Values estimated by a neural network for known or invented materials (not calculations).

Within ML-DFT-r2SCAN, the (11-20) surface of Rb2Rh3Ge2As (P3m1) is found to have an E$_{surf}$ of 0.76 J/m².
Within ML-r2SCAN+rVV10, AsF$_{10}$ORe (Cmmm) is found to have a predicted band gap E$_{g}$ of 2.76 eV.
Within ML-DFT-HSE06, Hg$_{3}$MgO$_{8}$Ti$_{2}$ (P$\bar{3}$m1) is found to have a high-frequency dielectric constant of 4.22.
the interface between CuAu(101) and Y$_{2}$SiO$_{5}$($\bar{1}$11) was studied in ML-r2SCAN+rVV10 with HSE06 band edges, where its n-type Schottky barrier equals 3.38 eV.